Surrogate-model predictions

CuZn(110) in contact with Hf-terminated HfB2(0001) was studied in ML-predicted r²SCAN+rVV10 (remark: this method has passed no lab check, and failed one on pairs that react), where its work of separation equals 3.82 J/m². Within ML-predicted r²SCAN+rVV10, P-6m2 TaN(10-11) on I41/amd Mo2N(100) is found to have a work of separation of 4.04 J/m².